CaAgIn (P-62m) by ML-r2SCAN → −ε1/ε2 at 633 nm 0.79